Formula & Method & Remark & Schottky barrier Φ$_{n}$ [eV] \\
\hline
AlGaN$_{2}$ (000$\bar{1}$) contacted by Pd$_{3}$Pb & ML-r²SCAN with HSE06 band edges & this method failed a lab check & 2.9 \\
ScRh on AlGaSb2(110) & ML-r²SCAN with HSE06 band edges & this method failed a lab check & 0.3 \\
Nb3Ir on AlN(10-10) & ML-r²SCAN with HSE06 band edges & this method failed a lab check & 2.7 \\
V3Sb on H-terminated diamond(001) & ML-r²SCAN with HSE06 band edges & this method failed a lab check & 4.9 \\
BAs (001) contacted by Ta$_{2}$B & ML-r²SCAN with HSE06 band edges & this method failed a lab check & 1.1 \\
Si (111) contacted by Ti$_{5}$Ge$_{3}$, with Ge segregation & ML-r²SCAN with HSE06 band edges & this method failed a lab check & 0.4 \\
TaNi2 on GaP(110) & ML-r²SCAN with HSE06 band edges & this method failed a lab check & 1.2 \\
InP (110) contacted by YIn$_{3}$ & ML-r²SCAN with HSE06 band edges & this method failed a lab check & 0.1 \\
Zr5Pb3 on AlN(000-1) & ML-r²SCAN with HSE06 band edges & this method failed a lab check & 2.2 \\
BeTe (110) contacted by PtAl$_{2}$ & ML-r²SCAN with HSE06 band edges & this method failed a lab check & 1.7 \\
ZnO (0001) contacted by Er$_{5}$Si$_{3}$ & ML-r²SCAN with HSE06 band edges & this method failed a lab check; 4f levels left out & -0.4 \\
ZnTe (110) contacted by NiP & ML-r²SCAN with HSE06 band edges & this method failed a lab check & 1.2 \\
N-terminated diamond (111) contacted by Lu$_{3}$Si$_{5}$ & ML-r²SCAN with HSE06 band edges & this method failed a lab check & 1.9 \\
β-Ga$_{2}$O$_{3}$ (010) contacted by Ti$_{3}$Ga & ML-r²SCAN with HSE06 band edges & this method failed a lab check & 0.1 \\
ZrN on GaN(0001) & ML-r²SCAN with HSE06 band edges & this method failed a lab check & 1.0 \\
O-terminated diamond (111) contacted by ScRu & ML-r²SCAN with HSE06 band edges & this method failed a lab check & 4.3 \\
GaSb (110) contacted by PdSn$_{3}$ & ML-r²SCAN with HSE06 band edges & this method failed a lab check & 0.5 \\
4H-SiC (000$\bar{1}$) contacted by Sr$_{5}$Ge$_{3}$ & ML-r²SCAN with HSE06 band edges & this method failed a lab check & 2.6 \\
CrSi on 4H-SiC(0001) & ML-r²SCAN with HSE06 band edges & this method failed a lab check & 1.3 \\
ZnSe (110) contacted by Zr$_{2}$Cu & ML-r²SCAN with HSE06 band edges & this method failed a lab check & 0.5 \\
FeAl on Ge(110) & ML-r²SCAN with HSE06 band edges & this method failed a lab check & 0.5 \\
BP (001) contacted by Pt$_{2}$Sn$_{3}$ & ML-r²SCAN with HSE06 band edges & this method failed a lab check & 1.3 \\
In$_{2}$AsP (001) contacted by Ca$_{5}$Si$_{3}$ & ML-r²SCAN with HSE06 band edges & this method failed a lab check & -0.2 \\
β-Ga$_{2}$O$_{3}$ (100) contacted by TaIr$_{3}$ & ML-r²SCAN with HSE06 band edges & this method failed a lab check & 0.7 \\
Si (001) contacted by ZrFe$_{2}$, with In segregation & ML-r²SCAN with HSE06 band edges & this method failed a lab check & 0.4 \\
AlAs (001) contacted by ScPt$_{3}$ & ML-r²SCAN with HSE06 band edges & this method failed a lab check & 0.8 \\
Pd2Ge on c-BN(001) & ML-r²SCAN with HSE06 band edges & this method failed a lab check & 3.4 \\
AlGaN$_{2}$ (0001) contacted by LaRu$_{2}$ & ML-r²SCAN with HSE06 band edges & this method failed a lab check & 0.8 \\
MgRh on BAs(001) & ML-r²SCAN with HSE06 band edges & this method failed a lab check & 1.4 \\
Ge (111) contacted by PdZn & ML-r²SCAN with HSE06 band edges & this method failed a lab check & 0.6 \\
GaN (000$\bar{1}$) contacted by Ni$_{3}$B & ML-r²SCAN with HSE06 band edges & this method failed a lab check & 0.7 \\
β-Ga$_{2}$O$_{3}$ (001) contacted by NbPtSi & ML-r²SCAN with HSE06 band edges & this method failed a lab check & 0.3 \\